Crystal  Space group  Method  Electron Frohlich coupling
KRbGe2I2O12  P1  ML-DFT (r2SCAN)  2.9
orthorhombic AsPS3  Ima2  ML-r2SCAN+rVV10 and r2SCAN  1.1
rhombohedral Cs6OBr4  R-3c  ML-r2SCAN+rVV10 and r2SCAN  3.3
rhombohedral LaAs2N2  R3  ML-DFT (r2SCAN)  1.0
warwickite MgScO4B  -  ML-DFT (r2SCAN)  6
hexagonal Cu4Cd3Zn2Ca3O12  P63/mmc  ML-DFT (r2SCAN)  1.6
tetragonal HgFr2NF7  P4212  ML-DFT (r2SCAN)  10
AgPTe  Pbca  ML-DFT (r2SCAN)  0.16
SrZnO2  Pnma  ML-DFT (r2SCAN)  1.7
Pr2Ge9Se7O38  P1  ML-DFT (r2SCAN)  6
cubic MgLi2Ge  P-43m  ML-DFT (r2SCAN)  0.31
rhombohedral AcLiS2  R-3m  ML-r2SCAN+rVV10 and r2SCAN  2.1